Estimates for ideal, clean interfaces

Task: estimate the ML-predicted r²SCAN+rVV10 result for rhombohedral PtCoO₂ (011̄2)/cubic BeS (110) (remark: this method failed a lab check: work of separation).
Answer: work of separation 0.82 J/m^2

Q: What does ML-predicted r²SCAN+rVV10 give for hexagonal Pt₂Si₃ (0001)/trigonal Hf₂N₂S (0001) (remark: this method failed a lab check: work of separation)?
A: The work of separation is 1.31 J/m^2.

Q: What does ML-predicted r²SCAN+rVV10 give for P63/mmc Os(0001) on Fm-3m YSb(100)?
A: The work of separation is 2.54 J/m^2.

Q: What does ML-predicted r²SCAN+rVV10 give for orthorhombic Pd₃S (001)/cubic ScNiBi (110) (remark: this method failed a lab check: work of separation)?
A: The work of separation is 2.3 J/m^2.

Q: What does ML-predicted r²SCAN+rVV10 give for rhombohedral LiCoO₂ (101̄4)/cubic MgSe (100)?
A: The work of separation is 0.49 J/m^2.

Q: What does ML-predicted r²SCAN+rVV10 give for I4/mcm Mo2B(001) on I4/mmm Mn3Ga(001)?
A: The work of separation is 5.13 J/m^2.

Q: What does ML-predicted r²SCAN+rVV10 give for cubic TaIr₃ (100)/orthorhombic DyCl₃ (001) (remark: this method failed a lab check: work of separation)?
A: The work of separation is 0.96 J/m^2.

Q: What does ML-predicted r²SCAN+rVV10 give for hexagonal Zn (101̄0)/cubic FeNi₃ (100)?
A: The work of separation is 3.71 J/m^2.

Task: estimate the ML-predicted r²SCAN+rVV10 result for a film of TiAl (101) on YB₂ (101̄1) (remark: this method has passed no lab check, and failed one on pairs that react).
Answer: work of separation 2.77 J/m^2

Task: estimate the ML-predicted r²SCAN+rVV10 result for cubic SrS (100)/rhombohedral CuCrO₂ (11̄02).
Answer: work of separation 0.79 J/m^2

Q: What does ML-predicted r²SCAN+rVV10 give for cubic Ni (110)/cubic InP (100) (remark: this method failed a lab check: work of separation)?
A: The work of separation is 3.14 J/m^2.

Q: What does ML-predicted r²SCAN+rVV10 give for cubic Mo₃Ge (100)/cubic NbIr₃ (100)?
A: The work of separation is 4.7 J/m^2.

Task: estimate the ML-predicted r²SCAN+rVV10 result for a film of Tl (0001) on VB (111) (remark: this method has passed no lab check, and failed one on pairs that react).
Answer: work of separation 1.6 J/m^2

Q: What does ML-predicted r²SCAN+rVV10 give for a film of AgMg (110) on PtSi (210) (remark: this method has passed no lab check, and failed one on pairs that react)?
A: The work of separation is 2.14 J/m^2.

Q: What does ML-predicted r²SCAN+rVV10 give for hexagonal NbAu₂ (101̄0)/tetragonal CoSn₂ (100)?
A: The work of separation is 3.16 J/m^2.

Task: estimate the ML-predicted r²SCAN+rVV10 result for a film of Pd (001) on NiSi₂ (111) (remark: this method has passed no lab check, and failed one on pairs that react).
Answer: work of separation 4.2 J/m^2

Task: estimate the ML-predicted r²SCAN+rVV10 result for cubic ZrRu (111)/cubic VFeSb (110) (remark: this method failed a lab check: work of separation).
Answer: work of separation 3.67 J/m^2

Task: estimate the ML-predicted r²SCAN+rVV10 result for Im-3m Nb(110) on P41212 TeO2(101) (remark: this method failed a lab check: work of separation).
Answer: work of separation 3.68 J/m^2

Task: estimate the ML-predicted r²SCAN+rVV10 result for trigonal Li₂ZrF₆ (202̄1)/cubic Rb₂SnCl₆ (110).
Answer: work of separation 0.31 J/m^2

Q: What does ML-predicted r²SCAN+rVV10 give for cubic LaMg (110)/cubic SrTiO₃ (100) (remark: this method failed a lab check: work of separation)?
A: The work of separation is 2.2 J/m^2.

Task: estimate the ML-predicted r²SCAN+rVV10 result for orthorhombic Cr₃C₂ (001)/monoclinic Nb₂O₅ (100) (remark: this method failed a lab check: work of separation).
Answer: work of separation 2.7 J/m^2

Task: estimate the ML-predicted r²SCAN+rVV10 result for cubic LaSb (100)/rhombohedral HgIn (112̄0).
Answer: work of separation 0.91 J/m^2

Q: What does ML-predicted r²SCAN+rVV10 give for a film of Sr (001) on SrO (001) (remark: this method failed a lab check: a work of adhesion's change between two substrates)?
A: The work of separation is 0.56 J/m^2.

Q: What does ML-predicted r²SCAN+rVV10 give for Im-3m V(110) on I4/mcm W5Si3(110)?
A: The work of separation is 5.26 J/m^2.